| Crystal | Symmetry | Method | Remark | Highest-frequency Γ mode without LO–TO splitting [1/cm] |
|---|---|---|---|---|
| monoclinic RhMo₄Fe₇Ti₄O₃₂ | Cc | ML-r2SCAN | without LO-TO splitting | 921 |
| monoclinic BaV₂O₆ (barium vanadium oxide) | C2/m | ML-r2SCAN | without LO-TO splitting | 961 |
| Sr6Ti3Mn5SiSnO21 | Ima2 | ML-r2SCAN+U | without LO-TO splitting | 894 |
| Y6CrGe3Ru2 | F-43m | ML-r2SCAN | without LO-TO splitting | 221 |
| triclinic Ag₂CO₃ | P-1 | ML-r2SCAN | without LO-TO splitting | 1491 |
| monoclinic MnVO₄·H₂O | C2/c | ML-r2SCAN+U | without LO-TO splitting | 3352 |
| monoclinic AgHfKP₈S₁₃ | P2₁/m | ML-r2SCAN | without LO-TO splitting | 580 |
| monoclinic Be₂KP₃O₁₀ | C2/c | ML-r2SCAN | without LO-TO splitting | 1295 |
| triclinic Sr₉Ba₃As₃P₇ | P-1 | ML-r2SCAN+rVV10 | without LO-TO splitting | 384 |
| SrP8N14 | C2221 | ML-r2SCAN | without LO-TO splitting | 1388 |
| trigonal Ga₂SiO₅ | P321 | ML-PBEsol+U | without LO-TO splitting | 1032 |
| trigonal Ti₂V₄O₉ (titanium vanadium oxide) | P-3c1 | ML-r2SCAN+U | without LO-TO splitting | 667 |
| tetragonal MgCaAsF | P4/nmm | ML-r2SCAN | without LO-TO splitting | 357 |
| monoclinic AuY₂S₆ (gold yttrium sulfide) | C2/m | ML-r2SCAN+rVV10 | without LO-TO splitting | 436 |
| orthorhombic Cd₂Mg₂TeS₃ | Pmn2₁ | ML-r2SCAN+rVV10 | without LO-TO splitting | 345 |
| monoclinic Mg₂V₂O₇ (magnesium vanadium oxide) | P2₁/c | ML-r2SCAN | without LO-TO splitting | 1015 |
| orthorhombic Ti₉RaBaB₁₂O₄₀ | Pnma | ML-r2SCAN | without LO-TO splitting | 1496 |
| monoclinic Nb₂VCs₃O₆F₆ | Pc | ML-r2SCAN | without LO-TO splitting | 978 |
| triclinic V₇SbO₂₀ | P1 | ML-r2SCAN+rVV10 | without LO-TO splitting | 1063 |
| BaMnF4 | I41/a | ML-r2SCAN+U | without LO-TO splitting | 428 |
| Ca5Hf2Zr3O15 | R3c | ML-r2SCAN | without LO-TO splitting | 820 |
| TcO3F | P21/c | ML-r2SCAN+rVV10 | without LO-TO splitting | 1034 |
| cubic CdTe (cadmium telluride) | F-43m | ML-r2SCAN | without LO-TO splitting | 134 |
| monoclinic C₂H₂N₁₀Rb₂ | P2₁/c | ML-r2SCAN | without LO-TO splitting | 3043 |
| Al2Zr5O13 | R3 | ML-r2SCAN | without LO-TO splitting | 801 |
| hexagonal Mn₃Fe₂Ge₃ (manganese iron germanide) | P6₃/mcm | ML-r2SCAN | without LO-TO splitting | 313 |
| orthorhombic HfNbP (hafnium niobium phosphide) | Pnma | ML-r2SCAN+rVV10 | without LO-TO splitting | 382 |
| Na2NiSeS | Cmc21 | ML-r2SCAN+rVV10 | without LO-TO splitting | 337 |
| Zn3Rh2Si3O12 | Ia-3d | ML-r2SCAN | without LO-TO splitting | 1004 |
| tetragonal MnSbF₄ | I4₁/amd | ML-r2SCAN+U | without LO-TO splitting | 423 |
| tetragonal Ag₂MgSnSe₄ (silver magnesium tin selenide) | P-42m | ML-r2SCAN | without LO-TO splitting | 284 |
| K3Eu(PO4)2 | P21/m | ML-r2SCAN | without LO-TO splitting | 1112 |